# Neural-network predictions for materials that may not exist

[ML-r²SCAN+rVV10 with HSE06 band edges] monoclinic Ag2SiS3 (001) covered by hexagonal InGaO3 (10-12): valence-band edge of InGaO3 above that of Ag2SiS3 = -2.6 eV
[ML-r²SCAN+rVV10 with HSE06 band edges] cubic FeSi (100) covered by scheelite-type SrZnF4 (001): valence-band edge of SrZnF4 above that of FeSi = -5.1 eV
[ML-r²SCAN+rVV10 with HSE06 band edges] stannite-type Ag2ZnSnS4 (110) covered by cubic PbTiO3 (100): valence-band edge of PbTiO3 above that of Ag2ZnSnS4 = -0.8 eV
[ML-r²SCAN+rVV10 with HSE06 band edges] P42/mnm MgF2(110) on Fm-3m CaSe(100): valence-band edge of MgF2 above that of CaSe = -5.9 eV
[ML-r²SCAN+rVV10 with HSE06 band edges] orthorhombic GeSe (001) covered by cubic CaF2 (110): valence-band edge of CaF2 above that of GeSe = -4.5 eV
[ML-r²SCAN+rVV10 with HSE06 band edges] cubic CsHgF3 (100) covered by TiO2 (112) [I41/amd]: valence-band edge of TiO2 above that of CsHgF3 = -0.2 eV
[ML-r²SCAN+rVV10 with HSE06 band edges] cubic SrTiO3 (100) covered by trigonal Er2O2Se (0001), lattice match 2 (remark: 4f levels left out): valence-band edge of Er2O2Se above that of SrTiO3 = 2.0 eV
[ML-r²SCAN+rVV10 with HSE06 band edges] orthorhombic Ag2BaSnSe4 (010) covered by ε-GaSe (0001): valence-band edge of GaSe above that of Ag2BaSnSe4 = -0.4 eV
[ML-r²SCAN+rVV10 with HSE06 band edges] P41212 TeO2(110) on Pnma SrH2(100): valence-band edge of TeO2 above that of SrH2 = -0.8 eV
[ML-r²SCAN+rVV10 with HSE06 band edges] trigonal MgBe2N2 (10-11) covered by cubic Li2S (110): valence-band edge of Li2S above that of MgBe2N2 = -0.9 eV
[ML-r²SCAN+rVV10 with HSE06 band edges] I41/a CaWO4(001) on I41/a BaAu2O4(112): valence-band edge of CaWO4 above that of BaAu2O4 = -1.6 eV
[ML-r²SCAN+rVV10 with HSE06 band edges] cubic NaF (100) covered by rhombohedral NaInS2 (10-14): valence-band edge of NaInS2 above that of NaF = 3.6 eV